Compound, Functional, Remark, ΦBn [eV]
Cmcm TiSi2(010) on Pca21 HfO2(100), ML-r2SCAN+rVV10 with HSE06 band edges, this method failed a lab check, 1.50
Im-3m K(110) on Pnma GeSe(100), ML-r2SCAN+rVV10 with HSE06 band edges, this method failed a lab check, 0.12
P63/mmc AuSn(10-10) on C2/c Lu2SiO5(11-1), ML-r2SCAN+rVV10 with HSE06 band edges, this method failed a lab check, 2.54
Fm-3m HfN(100) on Pnma CaZrO3(010), ML-r2SCAN+rVV10 with HSE06 band edges, this method failed a lab check, 0.70
Pmmn Ag3Sn(001) on Fm-3m HgF2(111), ML-r2SCAN+rVV10 with HSE06 band edges, this method failed a lab check, -0.20
C2/m Ni3Sn4(001) on I41/a BaWO4(001), ML-r2SCAN+rVV10 with HSE06 band edges, this method failed a lab check, 1.68
Pm-3n Mo3Si(100) on R-3m RbHoS2(10-14), ML-r2SCAN+rVV10 with HSE06 band edges, this method failed a lab check; 4f levels left out, 0.66
Fm-3m Ir(110) on Fm-3m K2PtCl6(111), ML-r2SCAN+rVV10 with HSE06 band edges, this method failed a lab check, 0.43